Surrogate-model predictions

- tetragonal PdHg(111) on a cubic Yb(111) substrate: estimated r2SCAN+rVV10 work of separation 2.8 J/m²
- P63/mmc Ta4AlC3(0001) on Pm-3m ScPt3(111): estimated r2SCAN+rVV10 work of separation 4.9 J/m²
- hexagonal SrAgP(0001) on a cubic CuBr(111)A substrate: estimated r2SCAN+rVV10 work of separation 1.5 J/m²
- cubic TbMg(100) on a cubic ZrB₁₂(100) substrate: estimated r2SCAN+rVV10 work of separation 4.1 J/m²
- LaOCl(001)–CuPd(110) interface: estimated r2SCAN+rVV10 (remark: this method failed a lab check: a work of adhesion's change between two substrates) work of separation 0.7 J/m²
- rhombohedral BaB₂O₄(11-20) on a cubic LiCl(100) substrate: estimated r2SCAN+rVV10 work of separation 0.5 J/m²
- I41md TaAs(103) on Pm-3m HfRu(100): estimated r2SCAN+rVV10 work of separation 3.6 J/m²
- cubic Ag(111) on a rhombohedral BaTiF₆(10-10) substrate: estimated r2SCAN+rVV10 (remark: this method failed a lab check: work of separation) work of separation 0.3 J/m²